A fitted model's guesses for known or invented materials:

Compound	Space group	Method	Result
NbSc2P2S5O6	P-1, triclinic	ML-r2SCAN and r2SCAN+rVV10	high-frequency dielectric constant 4.4
AlCu3O6	Ia-3, cubic	ML-HSE06	high-frequency dielectric constant 9
CuSi2O5H	P-1, triclinic	ML-r2SCAN+U and HSE06	high-frequency dielectric constant 2.5
BaYO(BO3)	Pnma	ML-HSE06	high-frequency dielectric constant 3.2
GdCsTe4	P4/nbm, tetragonal	ML-r2SCAN and r2SCAN+rVV10	high-frequency dielectric constant 9
IrAgSrF6	P312, trigonal	ML-HSE06	high-frequency dielectric constant 2.4
IrNi4Mg3O13	R32, rhombohedral	ML-HSE06, on the structure from r2SCANh	HSE06 electronic dielectric constant 7.2
CaZrO3	Pnma	ML-r2SCAN	high-frequency dielectric constant 4.3